All results below come from a machine-learned surrogate that estimates what the named method would give; none is a calculation or measurement. Some random noise has been added.

For the S-on-Te substitution paired with the As-on-Te substitution at nearest-neighbour distance in ZnTe (F-43m), we find the ML-HSE06 pair binding energy (energy of the isolated neutral defects minus that of the neutral pair) to be about 0.3 eV.
Using ML-HSE06, we find that the defect-defect binding energy for the Ni interstitial in the first coordination shell of Nb at an interstitial site in monoclinic ZrO2 (remark: all defects neutral) is about -0.3 eV.
The table lists the ML-r2SCAN relaxed interfacial work of separation for the Bi(0001)/ZrO2(001) (baddeleyite structure) interface after the addition of S at 2/3 monolayer coverage (remark: not checked against measurements) as 0.1 J/m².
In the ML-r2SCAN+rVV10 description of Ag(001) on FeB-type HfSi(111) with B at 4.1 atoms per nm² trapped beneath the film (remark: this method has passed no lab check, and failed one on pairs that react), the relaxed work of separation (cost per unit area of detaching the film, with the impurity on the more favourable face) is about 2.3 J/m2.
Within ML-HSE06, the neutral-pair binding energy for the nearest-neighbour pair of an interstitial C atom and the Ru interstitial in cuprite Cu2O comes to about 2.8 eV.
The ML-HSE06 value of the binding energy (drop in energy from two distant neutral defects to one neutral pair) for the nearest-neighbour configuration of Fe substituting for Ge and B substituting for Si in SiGe (F-43m) is about 0.5 eV.
ML-r2SCAN predicts the segregation energy for P on the Ge sublattice at the interface between GdSi and Ge(001) (remark: an idealized interface) to be -3.0 eV.
Density functional theory with ML-r2SCAN puts the work of separation for Ru(0001) on Pd-ended delafossite-type PdCoO2(0001) with H at an areal density of 12.5 nm^-2 where the two meet (remark: not checked against measurements) at about 3.02 J/m².
